Task: estimate the ML-r2SCAN+U result for Cd2GeCO4 (P-6m2, hexagonal).
Answer: predicted E_gap 0.66 eV

Q: What does ML-r2SCAN+rVV10 give for KGdZnBr6 (P-31c, trigonal)?
A: The predicted E_gap is 3.53 eV.

Task: estimate the ML-r²SCAN result for La2RhGaC (P4/mmm).
Answer: predicted E_gap 0.00 eV

Task: estimate the ML-r²SCAN result for Zr4In4Cu2Pt3 (Immm, orthorhombic).
Answer: predicted E_gap 0.00 eV

Task: estimate the ML-r2SCAN+D4 result for phosphorus pentoxide (I4/m, tetragonal).
Answer: predicted E_gap 6.13 eV

Q: What does ML-r²SCAN give for Ba2Sr2Ni3H12 (Immm)?
A: The predicted E_gap is 0.00 eV.

Task: estimate the ML-r²SCAN result for In6CuZn (I4/mmm, tetragonal).
Answer: predicted E_gap 0.00 eV

Q: What does ML-r²SCAN give for Ti2CdB2 (P-6m2)?
A: The predicted E_gap is 0.00 eV.

Q: What does ML-r²SCAN give for Mg4Al2Te7 (P2_1, monoclinic)?
A: The predicted E_gap is 2.78 eV.

Q: What does ML-r²SCAN give for Ta3C2 (R-3c, rhombohedral)?
A: The predicted E_gap is 0.00 eV.

Task: estimate the ML-r2SCAN+rVV10 result for TcClF3 (Ama2, orthorhombic).
Answer: predicted E_gap 1.61 eV

Q: What does ML-r²SCAN give for CoAc5S8 (F-43m, cubic)?
A: The predicted E_gap is 0.71 eV.

Q: What does ML-r²SCAN give for Ba2Ce2Th4Ta2O19 (P-3m1, trigonal)?
A: The predicted E_gap is 2.21 eV.

Q: What does ML-r²SCAN give for Ni3Rh2 (I4/mmm, tetragonal)?
A: The predicted E_gap is 0.00 eV.

Q: What does ML-r²SCAN give for ScGaCO (P6_3mc, hexagonal)?
A: The predicted E_gap is 1.86 eV.

Q: What does ML-r2SCAN+U give for FeThF5 (C2/c, monoclinic)?
A: The predicted E_gap is 3.03 eV.

Q: What does ML-r2SCAN+rVV10 give for Ru2GaZn (Fm-3m, cubic)?
A: The predicted E_gap is 0.00 eV.

Q: What does ML-r²SCAN give for KInRh2 (P4/mmm)?
A: The predicted E_gap is 0.00 eV.

Q: What does ML-r²SCAN give for Ca3Nb2 (I4/mcm, tetragonal)?
A: The predicted E_gap is 0.00 eV.

Task: estimate the ML-r²SCAN result for SnSr7 (Fm-3m, cubic).
Answer: predicted E_gap 0.00 eV

Task: estimate the ML-r2SCAN+rVV10 result for gallium metaphosphate (Cc, monoclinic).
Answer: predicted E_gap 6.09 eV

Task: estimate the ML-r2SCAN+U result for ZnNi2SnO6 (R3, rhombohedral).
Answer: predicted E_gap 0.27 eV

Q: What does ML-GGA-PBEsol give for Cs2U3HfO12 (R-3m, rhombohedral)?
A: The predicted E_gap is 1.56 eV.

Task: estimate the ML-r²SCAN result for Mg5Zn3In3 (P1, triclinic).
Answer: predicted E_gap 0.00 eV